Machine-learning estimates for known or invented materials

the cubic RbF (100)/hexagonal BeO (10-10) heterointerface was studied in ML-r²SCAN+rVV10 with HSE06 band edges, where its valence band lineup (RbF measured from BeO) equals -1.60 eV.
a tetragonal ThOS (001)/cubic Ge (100) junction, lattice match 2 was studied in ML-r²SCAN+rVV10 (remark: this method failed a lab check), where its ideal work of separation equals 0.89 J m⁻².